Rough figures, taken from calculations and perturbed at random.

In the case of 1L-WSe2/1L-antimonene, the electron barrier from the lower sheet into the upper from approximate r2SCAN+rVV10 with HSE06 band edges is 0.0 eV.
With approximate r2SCAN (VASP, on a learned potential's structure, cutoff ev: 450, mesh ang: 32, semicore: True), the segregation energy per defect for a (10-14) GB in Ru (configuration 2) with interstitial C at site 1 is about -1.64 eV.
If approximate r2SCAN with HSE06 band edges is used for a largely disordered BeTi/a-HfO2 gate stack, interfacial oxygen 2 nm⁻² (remark: a learned potential made the glass; doubtful), the resulting hole barrier is about 3.87 eV.
As for the N_{O}–V_{Al} complex in alpha-Al2O3 (remark: N_O–v_Al can rearrange into a lower defect; v_Al can rearrange into a lower defect), the binding energy (positive if they attract) (between neutral defects) with approximate DFT-HSE06 comes out at 3.5 eV.
The transition level above valence band (-1/-2) that approximate PBE0 assigns to the F_{O}–Si_{Hf} complex in polar orthorhombic HfO2 (Pca21, #29) (remark: some electrons of F_O–Si_Hf(-2) may be the host's own) is about 5.72 eV.
As for the V_{La}–V_{O} complex in rhombohedral LaAlO3 (R-3c, #167), the binding energy (positive if they attract) (v_La(0) + v_O(+2) → v_La–v_O(+2)) with approximate PBE0 comes out at 0.18 eV.
Approximate DFT-HSE06 puts the binding energy (positive if they attract) (Fermi level at the conduction band's bottom) for the Al_{Si}–S_{Si} complex in Si at about 1.22 eV.
The entry for Ga for Si in plane 3 (site 1, with 1 Ge and 3 Si as neighbours) at a contact of amorphous Ti0.50(Si,Ge)0.50 on Si0.5Ge0.5, wide sample 3 records the approximate HSE06 + spin-orbit coupling shift of the electron barrier as about 0.06 eV.
According to approximate r2SCAN+rVV10 with HSE06 band edges, the electron barrier for Pnma PtSi(011) on I4/mmm Na2HgO2(001) (remark: this method failed a lab check: a barrier's change between two metals on one substrate) equals about 1.10 eV.
Density functional theory with approximate r2SCAN+rVV10 with HSE06 band edges puts the valence offset (film less substrate) for the ZnAl2Se4(100)/BaCu2O2(001) interface at about -2.30 eV.
Within the approximate DFT-HSE06 approximation, the metastable transition level below conduction band (-2/-3) for the B_{Ga}–O_{As} complex in GaAs (remark: B_Ga–O_As(-3) has rearranged away from the named sites) takes the value about 0.35 eV.
System: zinc substituted for aluminum or gallium at the interface between Al0.5Ga0.5As and the GaAs(001) substrate (areal density 1.56 × 10¹⁴ cm⁻²); functional: approximate DFT-HSE06; segregation energy (from the interior of Al0.5Ga0.5As): -0.08 eV.
For I4/mcm TiSb2(110) on P4/nmm LaOF(001) (remark: this method failed a lab check: a barrier's change between two metals on one substrate), we find the approximate r2SCAN+rVV10 with HSE06 band edges hole barrier to be 4.31 eV.
Q: What is the approximate DFT-HSE06 binding energy (positive if they attract) (Mg_Zr(-2) + v_O(+1) → Mg_Zr–v_O(-1)) for the Mg_{Zr}–V_{O} complex in monoclinic ZrO2? A: about 1.28 eV.
In the approximate DFT-r2SCAN description of the point defect Ta_{Hf} in ordered Hf0.5Zr0.5O2 (Pc, #7, alloy in an ordered configuration), the metastable transition level above valence band (-1/-2) is 4.1 eV.
The approximate DFT-HSE06 result for the binding energy (positive if they attract) (Ge_Si(0) + N_Si(+1) → Ge_Si–N_Si(+1)) of the Ge_{Si}–N_{Si} complex in Si is about 0.3 eV.
Approximate DFT-HSE06 transition level above valence band (+2/0) for Ta on Hf's site next to interstitial N in monoclinic HfO2 (P21/c) (remark: Ta_Hf–N_i can rearrange into a lower defect): about 2.07 eV.
Using approximate r2SCAN+rVV10 with HSE06 band edges, we find that the electron barrier from the lower sheet into the upper for 1L-W0.75Mo0.25Te2/1L-WTeSe is about -0.2 eV.
